# Surrogate-model predictions for possibly hypothetical materials

BaCaAuZn in Amm2, #38 was studied in ML-r2SCAN, where its compression modulus equals 30.6 GPa. Within an ML model of a learned potential, amorphous Si52Mg32Y16 oxide is found to have a mass density (ρ) of 3.03 g/cm^3. Ca$_2$CoS$_4$ in P2$_1$/c, #14 was studied in ML-r²SCAN+U, where its CBM effective mass equals 6.8 m_0. A Cu interstitial in BeSeO$_4$ (beryllium selenate) in Pnma, #62 was studied in ML-r²SCAN with HSE06 band edges (remark: further charges may be stable), where its (0/−) acceptor level above the valence band equals 4.71 eV.